Values estimated by a neural network (not simulated directly)

Compound & Space group & Method & Result \\
\hline
GaLiGe₂P₄ & I4̄, No. 82 & ML-r2SCAN & r2SCAN-calculated ε_inf 9.9 \\
Lu3Se2Sn2 & C2/m & ML-r2SCAN & incompressibility 62 GPa \\